| Crystal | Symmetry | Theory | Visible transmittance T_vis at a film thickness of 10 nm [%] |
|---|---|---|---|
| Hf2NbIr | P4/mmm | ML-r2SCAN | 25.8 |
| AuLaPtAg | Amm2, orthorhombic | ML-r2SCAN | 32.1 |